Estimates for ideal, clean interfaces

ML-estimated r2SCAN+rVV10 gives Ti(0001) on MgWO4(−111) (wolframite structure) (remark: this method failed a lab check: a work of adhesion's change between two substrates) a work of separation of 3.53 J/m².
ML-estimated r2SCAN+rVV10 gives the interface between gold (001) and rhenium trioxide (110) (remark: this method has passed no lab check, and failed one on pairs that react) a work of separation of 0.5 J/m².
ML-estimated r2SCAN+rVV10 predicts that indium(I) iodide (010) [Cmcm] on top of germanium dioxide (10-11) [P3121] has a work of separation of 0.82 J/m².
ML-estimated r2SCAN+rVV10 predicts that tantalum nitride (11-20) [P-62m] on top of calcium (100) [Fm-3m] has a work of separation of 2.65 J/m².
ML-estimated r2SCAN+rVV10 gives the interface between Cu3Au (111) and C49-type titanium disilicide (010) (remark: this method has passed no lab check, and failed one on pairs that react) a work of separation of 2.89 J/m².
ML-estimated r2SCAN+rVV10 gives titanium aluminide (110) [P4/mmm] on top of Ti3AlC (110) [Pm-3m] a work of separation of 3.66 J/m².
ML-estimated r2SCAN+rVV10 gives silver cobalt oxide (0001) [P63/mmc] on top of titanium dioxide (110) [P42/mnm] a work of separation of 0.94 J/m².
ML-estimated r2SCAN+rVV10 predicts that YNi2 (100) [Fd-3m] on top of lead (100) [Fm-3m] has a work of separation of 2.13 J/m².
ML-estimated r2SCAN+rVV10 predicts that Ti2GaN (10-10) [P63/mmc] on top of Ru2B3 (10-12) [P63/mmc] has a work of separation of 3.64 J/m².
ML-estimated r2SCAN+rVV10 gives chromium tetraboride (100) [Pnnm] on top of silver (110) [Fm-3m] a work of separation of 2.61 J/m².
ML-estimated r2SCAN+rVV10 predicts that Hf5Te4 (110) [I4/m] on top of lead (100) [Fm-3m] has a work of separation of 0.85 J/m².
ML-estimated r2SCAN+rVV10 predicts that Pnma ZrGe(110) on I4/mcm Ta2B(001) has a work of separation of 3.26 J/m².